Surrogate-model predictions for real and hypothetical materials

cubic Si(100) covered by orthorhombic PbCl$_2$(100) by ML-r²SCAN+rVV10 with HSE06 band edges → valence band lineup (PbCl$_2$ measured from Si) -2.45 eV
cubic Y$_3$Al$_5$O$_{12}$(100) contacted by cubic ScAl$_3$(100) by ML-r²SCAN+rVV10 with HSE06 band edges (remark: this method failed a lab check) → Φ$_{Bn}$ 1.51 eV
Rb$_7$NaZn$_2$O$_6$ (P$\bar{1}$, #2), oxygen vacancy (V$_{\mathrm{O}}$) by ML-DFT-HSE06 (remark: further charges may be stable) → (+1/0) donor level above the valence band 2.15 eV
Zr$_3$TiSn$_4$O$_{12}$ (Pm, #6) by ML-DFT-HSE06 → electronic contribution to the dielectric constant 5.27
PbTiO$_3$/CaSn$_{0.5}$Ge$_{0.5}$O$_3$ heterostructure grown on SrHfO$_3$(001) by an ML model of a dielectric-dependent hybrid+SOC (remark: this method failed a lab check) → valence band lineup (PbTiO$_3$ measured from CaSn$_{0.5}$Ge$_{0.5}$O$_3$) 1.56 eV
KTlCdF$_6$ (P3$_1$21, #152) by ML-DFT-r2SCAN → predicted energy gap 3.55 eV
amorphous Ni61W39 oxynitride with 46% N by ML-r²SCAN+rVV10 (remark: a learned potential made the glass) → dens. 7.06 g/cm³
Sc$_3$IrO$_7$ (P$\bar{1}$, #2), single Sc ↔ Ir site swap, charge: 0 by ML-DFT-r2SCAN → energy cost of swapping two nearby atoms 1.03 eV
Mg$_3$V$_2$O$_8$ (R$\bar{3}$m, #166), palladium atom occupying a magnesium lattice site (Pd$_{\mathrm{Mg}}$) by ML-r²SCAN with HSE06 band edges (remark: further charges may be stable) → (+1/0) donor level above the valence band 2.42 eV
single-layer arsenene/HfN(100) interface by ML-r²SCAN+rVV10 with HSE06 band edges (remark: this method failed a lab check) → Φ$_{Bn}$ 0.44 eV
film of cubic TiPtGe(100) on tetragonal LaOBr(001) by ML-r²SCAN+rVV10 (remark: this method failed a lab check) → interfacial work of separation 0.54 J/m^2
amorphous Si0.6Ba0.4O1.6 on InGaAs2 by ML-r²SCAN with hybrid band edges (remark: a learned potential made the glass; this method failed a lab check) → conduction band offset (CBO, Si$_{0.6}$Ba$_{0.4}$O$_{1.6}$ relative to InGaAs$_2$) 3.37 eV
HgSn$_2$Bi$_2$ (R3m, #160) by ML-r²SCAN+rVV10 → enthalpy of formation 0.10 eV per atom
amorphous As$_8$Ge$_{53}$Se$_{21}$Te$_{18}$ by ML-DFT-HSE06 (remark: a learned potential made the glass) → predicted gap without tail states 1.44 eV
Ca2InSb (Pmmn) by ML-DFT-HSE06 → enthalpy of formation -0.84 eV per atom
R-3c TeO3(11-20) on R-3c GaBO3(10-14) by ML-r²SCAN+rVV10 with HSE06 band edges → valence band lineup (TeO$_3$ measured from GaBO$_3$) -0.64 eV
TiTaNb$_4$ (C2/m, #12) by ML-DFT (LDA) → bulk modulus B 182 GPa
Mo$_8$P$_5$/GaN(0001) by ML-DFT-r2SCAN → interface energy E$_{int}$ 1.77 J/m^2
single-layer MoS$_2$/VN(100) interface by ML-r²SCAN+rVV10 → work of adhesion W$_{adh}$ for rigid separation 0.68 J/m^2
BiTe$_2$O$_5$ (Cm, #8) by ML-r²SCAN+U → shear modulus 23.1 GPa
AlGaSb (Al fraction 0.5)/Ga$_{0.5}$Al$_{0.5}$As$_{0.75}$P$_{0.25}$ heterostructure grown on InP(001) by ML-HSE06+SOC (remark: this method failed a lab check) → conduction band lineup (Ga$_{0.5}$Al$_{0.5}$As$_{0.75}$P$_{0.25}$ measured from Al$_{0.5}$Ga$_{0.5}$Sb) -0.27 eV
amorphous Ge57As12Te22Se9 by ML-r²SCAN+rVV10 (remark: a learned potential made the glass) → energy of formation from the elements 0.08 eV per atom
amorphous Ge$_{33}$S$_9$Se$_{58}$ by ML-DFT-r2SCAN (remark: a learned potential made the glass) → ε$_s$ 8.1
Ca$_2$SnO$_4$ (P4$_2$/ncm, #138), (001)-oriented surface, from the bulk band edges by ML-DFT-HSE06 → ionization potential (IP) 5.84 eV